Predictions of a model fitted to DFT for materials that may not exist

Calculations on Y12Ni5Si (Immm, No. 71) with ML-r²SCAN yield an interband contribution to ε2 at 2 eV of 17.8. With ML-r²SCAN, we obtain for a neutral O vacancy in Sn4FeTa2PtO12 (R-3m) a change in total supercell magnetisation on introducing a vacancy of -0.001 μ_B. Calculations on Nd3RuO7 (Amm2, No. 38) with ML-r²SCAN yield an energy separation to the next valence band of the same spin of 0.002 eV. Calculations on YBe[GaO3(OH)](OH) (P2_1, No. 4) with ML-HSE06 yield a predicted smallest direct band-gap energy Eg,dir of 6.01 eV. With ML-r²SCAN+rVV10 shifted to the HSE06 gap, we obtain for W3TiSe2S6 (P-6m2, No. 187) a predicted blueshift of the absorption onset from the bandgap of 0.607 eV. With ML-r²SCAN, we obtain for AgCuVO4 (I-4, No. 82) a universal anisotropy index A^U of 1.24. With ML-r²SCAN+U, we obtain for BaMn3(V2O7)2 (P21/c) (at 300 K) a phononic thermal diffusivity of 0.84 mm²/s. With ML-r²SCAN, we obtain for PdS (P4_2/mmc, No. 131) a daylight transmission at 10 nm thickness of 26.0 %.